Predictions of a model fitted to DFT for known or invented materials

amorphous Si58Y40Sr2 oxynitride with 10% N
functional: ML-HSE06 hybrid DFT
remark: a learned potential made the glass
estimated band gap E_g including band-tail states: 4.98 eV

amorphous germanium-silicon-tellurium-selenium (39 at.% Ge, 7 at.% Si, 11 at.% Te and 43 at.% Se)
functional: ML-r2SCAN+D3
remark: a learned potential made the glass
estimated energy gap excluding band tails: 1.45 eV